Q: What does ML-DFT (r2SCAN) give for the (001) facet of Sr4O(O2)3 in C2/m?
A: The ionization potential is 4.77 eV.

Q: What does ML-DFT (r2SCAN) give for a-W-Te-Ge-O (cation ratio W:Te:Ge = 52:36:12) (remark: a learned potential made the glass)?
A: The static dielectric constant is 15.7.

Task: estimate the ML-DFT (r2SCAN) result for amorphous phosphorus-selenium (39 at.% P and 61 at.% Se) (remark: a learned potential made the glass).
Answer: static dielectric constant 9.9

Q: What does ML-DFT (r2SCAN) give for the (010) facet of Rb2NiF4 in Pbam?
A: The ionization potential is 4.45 eV.

Task: estimate the ML-DFT (r2SCAN) result for the (100) surface of ErIrSi in Pnma.
Answer: surface energy 1.88 J/m²

Task: estimate the ML-r²SCAN+rVV10 with HSE06 band edges result for Pd(111)/ML h-BN (remark: this method failed a lab check).
Answer: electron barrier 3.26 eV

Task: estimate the ML-hybrid DFT (HSE06) result for Ag2MnS3 in Cc.
Answer: estimated band gap 0.00 eV

Task: estimate the ML-DFT (r2SCAN) result for La2Al7Ga8 in P3m1.
Answer: bulk modulus 71 GPa

Q: What does ML-r²SCAN+rVV10 with HSE06 band edges give for interstitial Te in Al2SnTe in I-42d (in the growth that favours it most) (remark: further charges may be stable)?
A: The formation energy with Fermi level in mid gap is 2.85 eV.

Q: What does ML-r²SCAN+rVV10 give for Cmcm VB(010) on C2/m Ni3Sn4(20-1), fit 3 (remark: this method failed a lab check)?
A: The work of separation is 3.60 J/m².

Q: What does ML-DFT (r2SCAN) give for the (01-12) facet of Sc3In5O12 in R-3 (from the bulk band edges)?
A: The ionization potential is 6.20 eV.

Task: estimate the ML-r²SCAN+rVV10 with HSE06 band edges result for CuZn(110)/CaTiO3(001).
Answer: electron barrier 0.27 eV

Task: estimate the ML-DFT (r2SCAN) result for Mn2Rh3Si in Cmmm.
Answer: bulk modulus 202 GPa

Q: What does ML-vdW-DF-cx give for GaRh2Se4 in Fd-3m?
A: The estimated band gap is 0.00 eV.

Task: estimate the ML-DFT (r2SCAN) result for CsPt5AuP2 in I4/mcm.
Answer: estimated band gap 0.00 eV

Task: estimate the ML-HSE06 + SOC result for an In0.9375Ga0.0625As/CdSe0.8125Te0.1875 heterostructure grown on GaSb(110) (remark: this method failed a lab check).
Answer: hole barrier from the first layer into the second 0.55 eV